Values estimated by a neural network for materials that may not exist (not first-principles results)

With ML-r²SCAN, we obtain for melt-quenched amorphous (SiO2)0.92(SrO)0.08 (remark: a learned potential made the glass) an estimated E_gap (incl. tail states) of 4.56 eV.

With ML-r2SCAN+D3, we obtain for melt-quenched amorphous Sc9Ge16Sb38S37 (at.%) (remark: a learned potential made the glass) an estimated Eg excluding tail states of 1.36 eV.

With ML-r²SCAN, we obtain for amorphous Si55Y45 oxynitride with 30% N (remark: a learned potential made the glass) an estimated E_gap (incl. tail states) of 3.58 eV.

Calculations on non-crystalline Sc0.36Si0.29Al0.27Ti0.08O1.69 with ML-r²SCAN (remark: a learned potential made the glass) yield an estimated E_gap (incl. tail states) of 3.49 eV.

Calculations on melt-quenched amorphous (Sc2O3)0.408(SiO2)0.592 with ML-HSE (remark: a learned potential made the glass) yield an estimated E_gap (incl. tail states) of 5.51 eV.

Calculations on melt-quenched amorphous Ge13Sb17Se70 (at.%) with ML-r2SCAN+D3 (remark: a learned potential made the glass) yield an estimated Eg excluding tail states of 1.51 eV.

With ML-HSE, we obtain for amorphous Si58Y42 oxynitride with 40% N (remark: a learned potential made the glass) an estimated E_gap (incl. tail states) of 4.33 eV.

With ML-r2SCAN+D3, we obtain for amorphous Ge25S75 (remark: a learned potential made the glass) an estimated Eg excluding tail states of 2.45 eV.